Machine-learning estimates, not calculations

Q: What does ML-predicted HSE06 give for a complex of interstitial Cr and a Nb substitutional on Hf in orthorhombic hafnium(IV) oxide in Pca2<sub>1</sub> (remark: shallow levels aren't counted)?
A: The E(3-/4-) - E<sub>VBM</sub> is 5.78 eV.